Estimates for ideal, clean interfaces

Compound  Theory  Remark  Separation work [J m⁻²]
Ru(0001) on HfO2(100) (polar orthorhombic hafnia structure)  ML-r2SCAN+rVV10  this method failed a lab check: a work of adhesion's change between two substrates  1.55